Source of all values: a machine-learned model estimating the named method's output, not calculations or measurements. Some random noise has been added.

If you need the Eb (positive = bound) for neutral defects for a substitutional N impurity adjacent to N in an interstitial position (N_Ge–N_i) in diamond-cubic germanium (No. 227), ML-predicted hybrid DFT (HSE06) gives about 2.4 eV.
For the interface between Cu(001) and CrB-structured TaB(111) containing hydrogen at an areal density of 4.3 nm^-2 (remark: this method has passed no lab check, and failed one on pairs that react), we find the ML-predicted r²SCAN+rVV10 separation energy per unit area (after relaxation, impurity kept on the side that minimizes the energy) to be 3.1 J m⁻².
This section concerns RuAl(110) on HfO2(210) (polar orthorhombic hafnia type) with oxygen at a dose of 1.2e15 cm^-2 between them (remark: this method failed a lab check: a work of adhesion's change between two substrates), whose relaxed work of separation (impurity left on the energetically preferred surface) in ML-predicted r²SCAN+rVV10 is 2.3 J m⁻².
If ML-predicted hybrid DFT (HSE06) is used for a vacant site bordered by one Sb and one As in substitutional positions in silicon (remark: all defects neutral), the resulting overall binding energy is 3.42 eV.
For the interstitial-to-cluster binding energy for the vacancy-centred BeV cluster in diamond cubic Si (#227) with interstitial molybdenum attached (remark: all defects neutral), the ML-predicted hybrid DFT (HSE06) value is 3.0 eV.
As for an interstitial vanadium atom at the interface of Ge(111) with an overlayer of Al (remark: an idealized interface), the segregation energy per dopant atom with ML-predicted DFT (r2SCAN) comes out at -2.0 eV.
ML-predicted DFT (r2SCAN) predicts the impurity-modified work of separation for HfO2(-111) (baddeleyite type) coated with TiAl(101), with 2.3 atoms/nm² of magnesium at the boundary (remark: not checked against measurements) to be 0.8 J m⁻².
In this work, the interfacial dopant segregation energy for substitutional antimony at the interface that Ge(001) forms with PdCu (remark: an idealized interface) at the ML-predicted DFT (r2SCAN) level is about -1.1 eV.
The ML-predicted hybrid DFT (HSE06) prediction for the binding energy (positive if they attract) (between neutral defects) of Pd in an interstitial position complexed with Ga substituting for Si in zinc-blende Si0.5Ge0.5 (alloy with ordered site occupancy) is 1.17 eV.
Within the ML-predicted DFT (r2SCAN) approximation, the interfacial segregation energy (energy at the preferred interface site, taking the semiconductor interior as zero) for an interstitial silver atom where amorphous ScTaO4 meets Si(001) (remark: an idealized interface; a learned potential made the glass) takes the value -1.96 eV.
For reference, the ML-predicted hybrid DFT (HSE06) total binding energy (fully separated minus clustered, neutral charge states throughout) for a monovacancy with two B and two S substituted in its first shell in diamond cubic Si (Fd-3m) is 7.11 eV.
